Estimates, from a fitted model

Each compound, then its ML-estimated highest optical phonon frequency [cm⁻¹]
CaMg0.86Fe0.14SiO4: 976
NdCd$_2$Si$_2$ [#139]: 349
Cs2Bi3PO8: 985
Ca<sub>3.35</sub>Pr<sub>0.66</sub>Bi<sub>2.94</sub>P<sub>0.06</sub>: 213
BrSc [R-3m, No. 166]: 241
F<sub>8</sub>Na<sub>3</sub>Nb: 600
BeCrO<sub>4</sub>: 1069
AlO<sub>3</sub>Si: 934